Within ML-r2SCAN+rVV10 with HSE06 band edges, Pnma SnSe(100) on P-3m1 Pr2O3(01-11) (remark: 4f levels left out) is found to have a CBM of the film relative to the substrate of -1.88 eV.

Within ML-r2SCAN+rVV10 with HSE06 band edges, Fdd2 Sr3P4(010) on Fddd CaAu2Sb4(111) is found to have a CBM of the film relative to the substrate of 0.39 eV.

Within ML-r2SCAN+rVV10 with HSE06 band edges, F-43m GaSb(110) on I4/mmm OsAl2(101), fit 2 is found to have a CBM of the film relative to the substrate of -0.43 eV.

Within ML-r2SCAN+rVV10 with HSE06 band edges, P-3m1 CaI2(0001) on R-3m NaInSe2(01-12) is found to have a CBM of the film relative to the substrate of 1.55 eV.